Estimated by a model fitted to DFT

Calculations on BaAg<sub>2</sub>(011)/Ag<sub>3</sub>Sn(021) with ML-predicted r²SCAN+rVV10 yield a work of separation of 1.41 J m⁻².
With ML-predicted r²SCAN+rVV10, we obtain for ZnSiN<sub>2</sub>(100)/orthorhombic BiVO<sub>4</sub>(001) a work of separation of 2.2 J m⁻².
With ML-predicted r²SCAN+rVV10, we obtain for Ag<sub>2</sub>GeO<sub>3</sub>(001)/BaS(100) a work of separation of 1.22 J m⁻².
Calculations on Nb<sub>3</sub>Au(100)/Cs<sub>2</sub>SnCl<sub>6</sub>(111) with ML-predicted r²SCAN+rVV10 (remark: this method failed a lab check: work of separation) yield a work of separation of 1.75 J m⁻².
With ML-predicted r²SCAN+rVV10, we obtain for Pt(100)/KInTe<sub>2</sub>(211) (remark: this method failed a lab check: work of separation) a work of separation of 1.97 J m⁻².
Calculations on KMgF<sub>3</sub>(100)/Sr<sub>2</sub>Nb<sub>2</sub>O<sub>7</sub>(010) with ML-predicted r²SCAN+rVV10 yield a work of separation of 1 J m⁻².
With ML-predicted r²SCAN+rVV10, we obtain for P63/mmc PtSn(10-11) on Pm-3m Ti3AlC(100) a work of separation of 3.76 J m⁻².
With ML-predicted r²SCAN+rVV10, we obtain for CaTe(100)/SrBi<sub>2</sub>O<sub>4</sub>(100) a work of separation of 0.35 J m⁻².
Calculations on NiB(010)/Rh(100) with ML-predicted r²SCAN+rVV10 yield a work of separation of 4.04 J m⁻².
Calculations on Pm-3m ZrRu(111) on Pbcn Mo2C(010) with ML-predicted r²SCAN+rVV10 yield a work of separation of 4.72 J m⁻².
With ML-predicted r²SCAN+rVV10, we obtain for I4/mmm TiH2(101) on P6/mmm LaCu2(10-10) a work of separation of 1.85 J m⁻².
With ML-predicted r²SCAN+rVV10, we obtain for Imm2 Cu2SnTe3(010) on Pm-3m TiRu(100) a work of separation of 2.63 J m⁻².
With ML-predicted r²SCAN+rVV10, we obtain for hexagonal MoS<sub>2</sub>(0001)/ZnSnP<sub>2</sub>(101) a work of separation of 0.2 J m⁻².
Calculations on HfGe<sub>2</sub>(010)/SrTiO<sub>3</sub>(100) with ML-predicted r²SCAN+rVV10 (remark: this method failed a lab check: work of separation) yield a work of separation of 2.44 J m⁻².
With ML-predicted r²SCAN+rVV10, we obtain for ThRh<sub>3</sub>(100)/YIr<sub>2</sub>(100) a work of separation of 4.41 J m⁻².
Calculations on CuAu<sub>3</sub>(110)/CuInS<sub>2</sub>(101) with ML-predicted r²SCAN+rVV10 (remark: this method failed a lab check: work of separation) yield a work of separation of 1.54 J m⁻².
With ML-predicted r²SCAN+rVV10, we obtain for TaP(001)/NaH(100) (remark: this method failed a lab check: work of separation) a work of separation of 2.28 J m⁻².
Calculations on LuIr<sub>2</sub>(110)/Ca<sub>2</sub>Ta<sub>2</sub>O<sub>7</sub>(110) with ML-predicted r²SCAN+rVV10 (remark: this method failed a lab check: work of separation) yield a work of separation of 1.37 J m⁻².
With ML-predicted r²SCAN+rVV10, we obtain for Nb<sub>2</sub>C(201)/Ni<sub>2</sub>B(101) a work of separation of 4.52 J m⁻².
With ML-predicted r²SCAN+rVV10, we obtain for BaSnO<sub>3</sub>(100)/NdSF(001) a work of separation of 1.08 J m⁻².
Calculations on P-6m2 MoP(0001) on I4/mcm CoSn2(100) with ML-predicted r²SCAN+rVV10 yield a work of separation of 2.9 J m⁻².
With ML-predicted r²SCAN+rVV10, we obtain for SrTa<sub>2</sub>O<sub>6</sub>(001)/ZnSe(110) a work of separation of 0.5 J m⁻².
Calculations on PdTe(0001)/SrCuAs(0001) with ML-predicted r²SCAN+rVV10 (remark: this method failed a lab check: work of separation) yield a work of separation of 1.64 J m⁻².
Calculations on AlB<sub>2</sub>(0001)/ErMg(100) with ML-predicted r²SCAN+rVV10 yield a work of separation of 3.9 J m⁻².
Calculations on Sc(0001)/W-ended CuAl2-type W<sub>2</sub>B(001) with ML-predicted r²SCAN+rVV10 (remark: this method has passed no lab check, and failed one on pairs that react) yield a work of separation of 4.54 J m⁻².
Calculations on Im-3m W(110) on P-3m1 PdTe2(0001) with ML-predicted r²SCAN+rVV10 yield a work of separation of 2.43 J m⁻².
With ML-predicted r²SCAN+rVV10, we obtain for LaZn(111)/LaMg<sub>2</sub>(111) a work of separation of 1.78 J m⁻².
With ML-predicted r²SCAN+rVV10, we obtain for Ba<sub>2</sub>SnO<sub>4</sub>(001)/MgAl<sub>2</sub>O<sub>4</sub>(100) a work of separation of 1.33 J m⁻².
Calculations on Ba<sub>4</sub>Sb<sub>2</sub>O(001)/BaF<sub>2</sub>(111) with ML-predicted r²SCAN+rVV10 yield a work of separation of 0.33 J m⁻².
Calculations on Mo<sub>3</sub>Ge(100)/HfGeO<sub>4</sub>(001) with ML-predicted r²SCAN+rVV10 (remark: this method failed a lab check: work of separation) yield a work of separation of 1.84 J m⁻².
Calculations on WB(112)/Cr<sub>3</sub>Si(100) with ML-predicted r²SCAN+rVV10 yield a work of separation of 5.16 J m⁻².
Calculations on Al(100)/RbYS<sub>2</sub>(10-11) with ML-predicted r²SCAN+rVV10 (remark: this method failed a lab check: work of separation) yield a work of separation of 0.31 J m⁻².